A fitted model's guesses for materials that may not exist

With ML-DFT (r2SCAN), we obtain for FeN3Ge4 [R-3m] a bulk resistivity at room temperature of 49 micro-ohm cm.
With ML-DFT (r2SCAN), we obtain for Y4TiSb2Te2S [P6_3mc] a bulk resistivity at room temperature of 83 micro-ohm cm.
With ML-DFT (r2SCAN), we obtain for Hf4Rh7Si6 [Im-3m] a bulk resistivity at room temperature of 72 micro-ohm cm.
With ML-DFT-PBEsol, we obtain for MoPtAl [P63/mmc] a bulk resistivity at room temperature of 27 micro-ohm cm.
With ML-DFT (r2SCAN), we obtain for calcium indium nitride (Ca4In2N) [I4_1/amd] a bulk resistivity at room temperature of 39 micro-ohm cm.
Calculations on barium calcium cobalt boride (BaCaCo3B6) [Cm] with ML-DFT-PBEsol yield a bulk resistivity at room temperature of 60 micro-ohm cm.
With ML-DFT (r2SCAN), we obtain for HoAuPb intermetallic [P6_3mc] a bulk resistivity at room temperature of 53 micro-ohm cm.
Calculations on titanium chromium carbide (TiCrC) [P-62m] with ML-DFT (r2SCAN) yield a bulk resistivity at room temperature of 46 micro-ohm cm.
With ML-DFT (r2SCAN), we obtain for Y5In8PC5 [P2_1/m] a bulk resistivity at room temperature of 35 micro-ohm cm.
With ML-DFT (r2SCAN), we obtain for BaGaAl4 intermetallic [F-43m] a bulk resistivity at room temperature of 24 micro-ohm cm.
With ML-DFT (r2SCAN), we obtain for La7Si3Ir11 [R-3m] a bulk resistivity at room temperature of 63 micro-ohm cm.
Calculations on Mo3Zn intermetallic [Pm-3n] with ML-PBEsol + SOC yield a bulk resistivity at room temperature of 33 micro-ohm cm.
With ML-DFT (r2SCAN), we obtain for TiPdAs [P-62m] a bulk resistivity at room temperature of 166 micro-ohm cm.
With ML-DFT (r2SCAN), we obtain for GaNi9Ge4 [I4/mcm] a bulk resistivity at room temperature of 43 micro-ohm cm.
Calculations on YCuZn4 [P-6m2] with ML-DFT (r2SCAN) yield a bulk resistivity at room temperature of 17 micro-ohm cm.
Calculations on Re6Mn23 intermetallic [Fmm2] with ML-DFT (r2SCAN) yield a bulk resistivity at room temperature of 137 micro-ohm cm.
With ML-DFT-PBEsol, we obtain for La6Cu3Ir2Pd6Rh [P-6m2] a bulk resistivity at room temperature of 40 micro-ohm cm.
Calculations on YNb2B6 [P6/mmm] with ML-DFT-PBEsol yield a bulk resistivity at room temperature of 9 micro-ohm cm.
Calculations on Ti4C3Bi [P6_3/mmc] with ML-DFT-PBEsol yield a bulk resistivity at room temperature of 20 micro-ohm cm.
Calculations on strontium gold germanide (SrAu3Ge) [P4/nmm] with ML-PBEsol + SOC yield a bulk resistivity at room temperature of 53 micro-ohm cm.
Calculations on GePd2Si2 [I4/mmm] with ML-DFT (r2SCAN) yield a bulk resistivity at room temperature of 17 micro-ohm cm.
With ML-DFT (r2SCAN), we obtain for BaIn6Ni7Os2 [R-3] a bulk resistivity at room temperature of 63 micro-ohm cm.
Calculations on La9In6Cu3Ag2 intermetallic [I4/mmm] with ML-DFT (r2SCAN) yield a bulk resistivity at room temperature of 121 micro-ohm cm.
With ML-DFT (r2SCAN), we obtain for Y4InBiB4 [P-1] a bulk resistivity at room temperature of 53 micro-ohm cm.